{"compound": "Cu3O4", "space_group": "Fd-3m", "method": "ML-r2SCAN", "Drude plasma energy ħΩ_p [eV]": 2.0}
{"compound": "AgC3O4N", "space_group": "Pbca", "method": "ML-r2SCAN", "effective mass of holes [m₀]": 3.0}
{"compound": "Mg5Hf3", "space_group": "P4/mmm", "system": "(111) surface", "method": "ML-r2SCAN+rVV10", "workfunction [eV]": 3.9}
{"compound": "La5Zr4C10", "space_group": "P2_1/m", "system": "neutral C vacancy, C-rich", "method": "ML-r2SCAN", "formation energy [eV]": 0.8}
{"compound": "interface between HfO2 and MoSe2 monolayer", "method": "ML-r2SCAN with hybrid band edges", "remark": "a learned potential made the glass; this method failed a lab check", "electron barrier height [eV]": 1.9}
{"compound": "P42/mnm IrO2(100) on P-3m1 La2O3(0001)", "method": "ML-r2SCAN+rVV10", "remark": "this method failed a lab check", "ideal work of separation [J m-2]": 2.0}
{"compound": "TiGa3(001)/ThO2(111) Schottky contact", "method": "ML-r2SCAN+rVV10 with HSE06 band edges", "remark": "this method failed a lab check", "electron injection barrier [eV]": 2.0}
{"compound": "SrGeTeO6(011)", "space_group": "P-1", "method": "ML-r2SCAN", "surface energy γ [J m-2]": 0.9}